Calculated results with some random noise added

Within approximate HSE06, C on Al's site next to Cl on O's site in α-Al2O3 [R-3c] (remark: C_Al–Cl_O can rearrange into a lower defect) is found to have a transition level above valence band (+2/+1) of 4.19 eV.
Within approximate HSE06, a Si(C)-Ti(Si) pair in 4H-CSi [#186] is found to have a transition level above valence band (+3/+1) of 0.2 eV.
V(Hf) in orthorhombic HfO2 [#29] was studied in approximate HSE06 (remark: v_Hf(-4) may not be converged; v_Hf can rearrange into a lower defect), where its transition level above valence band (-2/-4) equals 1.85 eV.